formula & symmetry & theory & estimated band-gap energy [eV] \\
\hline
Hf3SnO8 & P-43m & ML-DFT-PBEsol & 4.1 \\
monoclinic La5P2Sb2 & C2/m & ML-r2SCAN+rVV10 & 0.0 \\
tetragonal Y2Co2Te5 & P-4m2 & ML-r2SCAN+rVV10 & 0.0 \\
IrAg8Ga2 & C2/m & ML-DFT-r2SCAN & 0.0 \\